{"formula": "YPaVO₄F₄", "sg": "Fmm2", "xc": "ML-DFT (r2SCAN)", "estimated energy gap [eV]": 0.86}
{"formula": "tetragonal BaCu₂O₂(001)/tetragonal neodymium oxychloride (001)", "xc": "ML-r²SCAN+rVV10", "remark": "this method failed a lab check", "work of interfacial separation [J/m2]": 0.49}